Surrogate-model predictions

Task: estimate the ML-predicted DFT-r2SCAN result for Te migration by the vacancy mechanism in Si2N2O [Cmc21] (orthorhombic, on N's site, paired with a vacancy of N, charge +2).
Answer: migration barrier 4.48 eV

Task: estimate the estimated DFT-r2SCAN result for Sb migration by the vacancy mechanism in Al2O3 [C2/m] (θ-phase, on Al's site, paired with a vacancy of Al, charge -1).
Answer: migration barrier 3.03 eV

Q: What does surrogate DFT-HSE06 give for migration of the Ba interstitial in O4 Si1 Zr1 [I4₁/amd, No. 141] (zircon-type, doubly positive)?
A: The migration barrier is 0.42 eV.

Task: estimate the ML-predicted DFT-r2SCAN result for Si migration by the vacancy mechanism in GaSb [F-43m] (zinc-blende, on Ga's site, paired with a vacancy of Ga, charge -2).
Answer: migration barrier 1.86 eV

Task: estimate the surrogate DFT-r2SCAN result for S migration by the vacancy mechanism in GeO2 [P42/mnm] (rutile, on O's site, paired with a vacancy of O, charge +2).
Answer: migration barrier 2.53 eV

Task: estimate the ML-DFT-r2SCAN result for migration of the Mo interstitial in TiO₂ (titanium oxide) [I4₁/amd, No. 141] (anatase, doubly positive).
Answer: migration barrier 1.46 eV

Q: What does surrogate DFT-r2SCAN give for the Zn–vacancy pair moving on the Si sublattice in CoSi₂ (cobalt silicide) [Fm-3m, No. 225] (fluorite-type)?
A: The migration barrier is 1.9 eV.

Task: estimate the estimated DFT-HSE06 result for migration of the Si interstitial in HfO₂ (hafnium oxide) [P2₁/c, No. 14] (monoclinic, net charge 0).
Answer: migration barrier 2.33 eV

Task: estimate the ML-estimated DFT-r2SCAN result for migration of the As interstitial in Ga₂O₃ (gallium oxide) [C2/m, No. 12] (β-phase, singly negative).
Answer: migration barrier 0.55 eV

Task: estimate the ML-DFT-r2SCAN result for H migration by the interstitial mechanism in MoS2 [P63/mmc] (bulk 2H, charge -1).
Answer: migration barrier 1.06 eV

Q: What does ML-DFT-HSE06 give for migration of the Ti interstitial in InP (indium phosphide) [F-43m, No. 216] (zinc-blende, triply positive)?
A: The migration barrier is 1.7 eV.

Q: What does surrogate DFT-r2SCAN give for migration of the Ga interstitial in N4 Si3 [P6₃/m, No. 176] (β-phase, triply positive)?
A: The migration barrier is 0.1 eV.

Task: estimate the surrogate DFT-HSE06 result for migration of the Ge interstitial in SnO₂ (tin oxide) [P4₂/mnm, No. 136] (rutile, net charge +4).
Answer: migration barrier 0.52 eV

Q: What does ML-predicted DFT-r2SCAN give for the O–vacancy pair moving on the C sublattice in C [Fd-3m, No. 227] (diamond-cubic, net charge 0)?
A: The migration barrier is 6.32 eV.

Q: What does ML-predicted DFT-r2SCAN give for migration of the Pt interstitial in YF₃ (yttrium fluoride) [Pnma, No. 62] (orthorhombic, doubly positive)?
A: The migration barrier is 1.98 eV.

Task: estimate the surrogate DFT-r2SCAN result for migration of the Ru interstitial in ZnTe (zinc telluride) [F-43m, No. 216] (zinc-blende, doubly positive).
Answer: migration barrier 1.01 eV